According to ML-HSE06 hybrid DFT, hexagonal Sr3Ga4FeRhO12 (P63/mmc) has an ε∞ of 3.69.
At the ML-r2SCAN meta-GGA level, tetragonal ZrAl2Ge (I-4m2) shows a bare plasma frequency ωpl of 3.14 eV.
At the ML-r2SCAN meta-GGA level, cubic Zr12Sn3As9Pd14 (P-43m) shows an estimated E_gap of 0.00 eV.
At the ML-HSE06 hybrid DFT level, cubic Na8TiAs4 (Fd-3m) shows an estimated E_gap of 1.81 eV.
At the ML-r2SCAN+rVV10 level, the Hf (0001)/PtCoO2 (01−12) interface (remark: this method failed a lab check) shows a work of interfacial separation per unit area of 4.82 J/m2.
According to ML-r2SCAN meta-GGA, PmTiGe (R3m) has a bulk modulus K of 79 GPa.
According to ML-r2SCAN meta-GGA, Ta2Pt9Al (P4/mmm) has a formation energy of -0.68 eV per atom.
At the ML-r2SCAN with HSE06 band edges level, an IrGe contact to ZnSe (001) (remark: this method failed a lab check) shows an electron injection barrier of 1.15 eV.
At the ML-r2SCAN+rVV10 with HSE06 band edges level, TiS3 (001) [P21/m]/C (110) [Fd-3m], lattice match 3 shows a VBO (film − the substrate) of 1.04 eV.
At the ML-r2SCAN meta-GGA level, tetragonal MgZrN2 (I41/amd) shows an effective mass of a hole (m*h) of 0.63 m_0.
At the ML-r2SCAN+rVV10 level, monolayer PbI2 on Ni(100) shows an unrelaxed work of separation W_sep of 1.82 J/m2.
According to ML-HSE06 hybrid DFT, orthorhombic Ca7Pt24GeO48 (Cmm2) has an estimated E_gap of 0.60 eV.
At the ML-r2SCAN meta-GGA level, monoclinic Li3TeSeSCl (Pm) shows an estimated E_gap of 1.09 eV.
At the ML-r2SCAN+rVV10 level, monoclinic PdMg4 (P21/c) shows a formation energy of -0.33 eV per atom.
According to ML-r2SCAN+rVV10, the (130) surface of RbBi2CuSe4 (Cmc21) has a valence band maximum below the vacuum level of 4.37 eV.
At the ML-HSE06+SOC level, the GaSb–GaSb0.125As0.875 heterointerface grown on InP(110) (remark: this method failed a lab check) shows a VBO (first layer − the second layer) of 0.65 eV.
According to ML-HSE06 hybrid DFT, a Cl(Se) center in orthorhombic CaYCuTeSe2 (Cmcm) (remark: further charges may be stable) has an ε(+1/0) − Ev of 1.41 eV.
At the ML-r2SCAN+rVV10 with HSE06 band edges level, Pmmm KAuO2(010) on Pnnm RuP2(101) shows a VBO (film − the substrate) of -0.26 eV.
At the ML-HSE06 hybrid DFT level, amorphous As83Ge9Sb8 (remark: a learned potential made the glass) shows an estimated E_gap (excl. tail states) of 1.62 eV.
According to ML-r2SCAN+rVV10, orthorhombic Sr2ZnP2 (Cmc21) has an effective mass of a hole (m*h) of 0.51 m_0.
At the ML-r2SCAN+rVV10 with HSE06 band edges level, the Pt (111)/Y2SiO5 (−111) interface shows an electron injection barrier of 3.90 eV.
According to ML-r2SCAN meta-GGA, a neutral Y vacancy in Y5NS4 (I4/mmm) (Y-rich) has an E_form of 0.88 eV.
According to ML-r2SCAN+rVV10, ErPSe4 (P41) has a Tr(κL)/3 of the isotopically pure material at 300 K (BTE, r2SCAN functional) of 0.79 W/mK.
According to ML-r2SCAN meta-GGA, an Y3Ge5 contact to c-BN (110) has a specific interface energy γi of 2.78 J/m2.
At the ML-r2SCAN meta-GGA level, TaAu3 (P63/m) shows a bulk modulus K of 186 GPa.
At the ML-r2SCAN meta-GGA level, a Bi3Pt electrode on a-SiO2 (remark: a learned potential made the glass; this method failed a lab check) shows an effective work function of 3.97 eV.
At the ML-r2SCAN+rVV10 level, amorphous Si0.36Mg0.26B0.24Al0.14O1.55 (remark: a learned potential made the glass) shows a formation energy E_f of -2.91 eV per atom.
At the ML-r2SCAN with HSE06's shift level, amorphous In5Se9Ta86 (remark: a learned potential made the glass; this method failed a lab check) shows an estimated optical band gap (Tauc) of 2.73 eV.
At the ML-HSE06+SOC level, AlAs0.375P0.625/In0.25Ga0.75As0.4375P0.5625 on GaAs(001) (remark: this method failed a lab check) shows a VBO (first layer − the second layer) of -0.54 eV.
According to ML-r2SCAN+rVV10, a Hf2N2S (0001) [P-3m1]/TiSi2 (001) [Fddd] junction (remark: this method failed a lab check) has an interface separation energy of 2.10 J/m2.
According to ML-r2SCAN+rVV10, ML SnS2 supported on AuAl2 (111) has an unrelaxed work of separation W_sep of 3.06 J/m2.
At the ML-r2SCAN meta-GGA level, monoclinic Na2BeAsTe4 (Pc) shows a formation energy of -0.50 eV per atom.